ML-r2SCAN and r2SCAN+rVV10 predicts that NiTiF6 (space group P-31m) has a static dielectric constant of 7.0. ML-r2SCAN meta-GGA predicts that Li2Sr4(O2)5 (space group P2_1/c, No. 14) has an electron effective mass of 1.91 mₑ.